Estimated by a model fitted to DFT

| crystal | system | functional | remark | +2/0 charge-state transition energy above the VBM [eV] |
|---|---|---|---|---|
| polar orthorhombic HfO2 | Be_Hf substitution paired with a vacant O site | ML-estimated HSE06 | shallow levels aren't counted | 1.23 |